Within ML-r²SCAN, a-YBTe (atomic ratio Y:B:Te = 28:61:11) (remark: a learned potential made the glass) is found to have a per-atom formation energy of -0.46 eV/atom.